Estimates for ideal, clean interfaces

## Sn(100) on MoO3(100) (molybdite structure)
surrogate r2SCAN+rVV10 results
remark: this method failed a lab check: a work of adhesion's change between two substrates
work of separation: 0.62 J/m²

## BiGaO3(001) (Pcca)/KF(100) (Fm-3m)
surrogate r2SCAN+rVV10 results
work of separation: 0.5 J/m²